Estimated by a model fitted to DFT

Calculations on HoRh (111) on LaH2 (111) with surrogate r²SCAN+rVV10 yield a work of separation of 2.25 J/m². With surrogate r²SCAN+rVV10, we obtain for C2/m TaTe2(20-1) on Pnma BiCuS2(001) (remark: this method failed a lab check: work of separation) a work of separation of 0.43 J/m². With surrogate r²SCAN+rVV10, we obtain for Hf3Si2 (110) on Ta5Si3 (101) a work of separation of 4.54 J/m². Calculations on TiTe2 (0001) on PtAl (111) with surrogate r²SCAN+rVV10 yield a work of separation of 1.1 J/m². With surrogate r²SCAN+rVV10, we obtain for Sn (101) on Ti (10-10) a work of separation of 3.05 J/m². Calculations on Cr2AlC (0001) on HfIr3 (111) with surrogate r²SCAN+rVV10 yield a work of separation of 6.3 J/m². With surrogate r²SCAN+rVV10, we obtain for Th (111) on CaBr2 (110) (remark: this method failed a lab check: work of separation) a work of separation of 0.47 J/m². With surrogate r²SCAN+rVV10, we obtain for La (111) in contact with B-terminated aluminium diboride-type YB2 (0001) (remark: this method has passed no lab check, and failed one on pairs that react) a work of separation of 4.71 J/m². With surrogate r²SCAN+rVV10, we obtain for BaSnO3 (100) on Ba2NF (10-14) a work of separation of 2.83 J/m². Calculations on PtS (101) on Rb2TeCl6 (110) with surrogate r²SCAN+rVV10 yield a work of separation of 0.27 J/m². Calculations on Fm-3m NaBr(100) on P-4m2 HgCdTe2(001) [zincblende (100)] with surrogate r²SCAN+rVV10 yield a work of separation of 0.21 J/m². Calculations on R-3m NaYS2(10-14) on P4/nmm LaCuOS(102) with surrogate r²SCAN+rVV10 yield a work of separation of 1.06 J/m².